Q: What does ML-r²SCAN+U+rVV10 shifted to the HSE06 gap give for Ag2MoCl6 (space group I4/mmm)?
A: The n⊥c (λ = 589 nm) is 2.21.

Task: estimate the ML-r²SCAN shifted to the HSE06 gap result for Cs₅F₁₂NpPb (space group I4/mmm).
Answer: n⊥c (λ = 589 nm) 1.55

Task: estimate the ML-r²SCAN+U+rVV10 shifted to the HSE06 gap result for MnZrCl6 (space group P-31c).
Answer: n⊥c (λ = 589 nm) 1.96

Q: What does ML-r²SCAN shifted to the HSE06 gap give for SrNiZn2O4 (space group I-42m)?
A: The n⊥c (λ = 589 nm) is 2.11.